To the reader: each result here is what a machine-learned model estimates the named functional would give, not a calculation or measurement. Some random noise has been added.

Within the ML-predicted HSE06 approximation, the attachment energy (one extra neutral interstitial joining a neutral cluster, positive if bound) for a dopant-vacancy complex of composition Sn2V in silicon after capturing Ta at an interstitial site takes the value 2.32 eV.
Next is a complex of Au at a site normally held by Ge and the V_Ge defect at nearest-neighbour separation in SiGe, ordered as zinc blende (the real alloy is random), where ML-predicted HSE06 puts the neutral-state binding energy at about 1.2 eV.
What does ML-predicted HSE06 give for the interstitial trapping energy of the Zn_i defect added to a vacant site bordered by four Be in substitutional positions in germanium (remark: all defects neutral)? 2.59 eV.
The entry for the nearest-neighbour configuration of substitutional Co on the Ge site and substitutional Mg on the Ge site in Ge records the ML-predicted HSE06 defect-pair binding energy (all species neutral, positive for attraction) as 1.1 eV.
The short answer is that the ML-predicted HSE06 stepwise interstitial binding energy for one vanadium atom in an interstitial position attached to a cluster of three Bi substituted next to a vacancy in germanium (remark: all defects neutral) is about 1.5 eV.
Question: For the nearest-neighbour configuration of an extra Pd atom between lattice sites and an extra B atom between lattice sites in germanium (remark: all defects neutral), what is the pairwise binding energy in ML-predicted HSE06? Answer: 1.4 eV.
For the pairing energy (isolated neutral defects minus neutral pair, positive if bound) for germanium with an interstitial Cl atom sitting right next to the C_i defect, the ML-predicted HSE06 value is 0.9 eV.
If you need the pair binding energy for a defect pair in Si with Li on a host lattice site next to Li at a site normally held by Si (remark: all defects neutral), ML-predicted HSE06 gives about 2.3 eV.
Property: trapping energy (energy released when the neutral cluster binds one more neutral interstitial); system: the defect in Si (Fd-3m) made by adding an interstitial Ti atom to the Sn3V complex; ML-predicted HSE06 value: about 1.9 eV.
Entry for germanium containing an interstitial N atom and interstitial W as nearest neighbours: ML-predicted HSE06 pair binding energy (neutral charge states, negative if unbound) = about 2.5 eV.
The table lists the ML-predicted HSE06 pairwise binding energy for the Mn_Ge substitutional defect next to substitutional Br on the Si site in SiGe (remark: all defects neutral) as about 1.91 eV.
